{"formula": "BN", "sg": "F-43m", "case": "interstitial H", "xc": "ML-hybrid DFT (HSE06)", "remark": "further charges may be stable", "charge-state transition level (0/−) referenced to the VBM [eV]": 4.18}
{"formula": "titanium disulfide (TiS2)", "sg": "R-3m", "case": "vanadium on the titanium site", "xc": "ML-hybrid DFT (HSE06)", "remark": "further charges may be stable", "charge-state transition level (0/−) referenced to the VBM [eV]": 0.27}
{"formula": "Mg2TaN3", "sg": "C2/m", "case": "point defect Li_Mg", "xc": "ML-r²SCAN with HSE06 band edges", "remark": "further charges may be stable", "charge-state transition level (0/−) referenced to the VBM [eV]": 0.00}
{"formula": "Bi2Si3O9", "sg": "P63/m", "case": "point defect N_O", "xc": "ML-r²SCAN with HSE06 band edges", "remark": "further charges may be stable", "charge-state transition level (0/−) referenced to the VBM [eV]": 1.94}
{"formula": "potassium hexafluoroarsenate (KAsF6)", "sg": "R-3m", "case": "point defect O_F", "xc": "ML-r²SCAN with HSE06 band edges", "remark": "further charges may be stable", "charge-state transition level (0/−) referenced to the VBM [eV]": 4.83}
{"formula": "Li5BiS4", "sg": "Immm", "case": "point defect V_Bi", "xc": "ML-r²SCAN with HSE06 band edges", "remark": "further charges may be stable", "charge-state transition level (0/−) referenced to the VBM [eV]": 0.55}
{"formula": "BaHfSi3O9", "sg": "P-6c2", "case": "point defect K_Ba", "xc": "ML-r²SCAN with HSE06 band edges", "remark": "further charges may be stable", "charge-state transition level (0/−) referenced to the VBM [eV]": 1.34}
{"formula": "lithium hexafluoroantimonate (LiSbF6)", "sg": "R-3", "case": "point defect H_i", "xc": "ML-r²SCAN with HSE06 band edges", "remark": "further charges may be stable", "charge-state transition level (0/−) referenced to the VBM [eV]": 6.20}
{"formula": "AgHgAlTe3", "sg": "Cm", "case": "point defect V_Te", "xc": "ML-DD-RSH-CAM", "remark": "further charges may be stable", "charge-state transition level (0/−) referenced to the VBM [eV]": 0.80}
{"formula": "RbHfF5", "sg": "Cmce", "case": "point defect Mn_Hf", "xc": "ML-DD-RSH-CAM", "remark": "further charges may be stable", "charge-state transition level (0/−) referenced to the VBM [eV]": 4.80}
{"formula": "Ba2BiInSe5", "sg": "Cmc21", "case": "point defect Al_In", "xc": "ML-DD-RSH-CAM", "remark": "further charges may be stable", "charge-state transition level (0/−) referenced to the VBM [eV]": 2.11}
{"formula": "Cu6Zn3Sn3Se4S8", "sg": "Cm", "case": "point defect Al_Sn", "xc": "ML-hybrid DFT (HSE06)", "remark": "further charges may be stable", "charge-state transition level (0/−) referenced to the VBM [eV]": 0.05}